Machine-learning estimates, not calculations

With ML-r2SCAN, we obtain for the -2 state of the interstitial O atom in C in Fd-3m (diamond-cubic) a migration barrier of 2.52 eV. With surrogate HSE06, we obtain for C on B's site next to Cd on B's site in c-BN (remark: shallow levels aren't counted) a 0/-2 charge-state transition energy above the VBM of 5.53 eV. With ML-predicted HSE06, we obtain for the nearest-neighbour pair of one Cu atom in an interstitial position and substitutional In on the Ga site in β-Ga2O3 a binding energy (positive if they attract) (In_Ga(0) + Cu_i(-1) → In_Ga–Cu_i(-1)) of 0.26 eV. With estimated HSE06, we obtain for a complex of Zn substituting for Si and an extra, interstitial O atom in α-quartz SiO2 (remark: shallow levels aren't counted) a ε(-1/-2) above the valence band maximum of 4.36 eV. Calculations on boron migration by the interstitial mechanism in WSe2 in P63/mmc (bulk 2H, charge -1) with surrogate r2SCAN yield a diffusion barrier of 1.18 eV. Calculations on Cl(i)(-1) in bulk 2H-WS2 with ML-r2SCAN yield a rate-limiting migration barrier of 0.88 eV. Calculations on the first-neighbour pair formed by La on the Zn sublattice and the Zn monovacancy in zinc-blende ZnSe with ML-predicted HSE06 yield a complex binding energy with E_F at the conduction band's bottom of 1.04 eV. Calculations on In replacing a Ge atom paired with a N_i interstitial in germanium with ML-predicted HSE06 yield a Fermi-level-dependent binding energy at mid-gap of 0.64 eV.